ML-r2SCAN+rVV10 gives SrCa3ZnHg3Se8 (Pmn21) a predicted band gap E_g of 1.29 eV.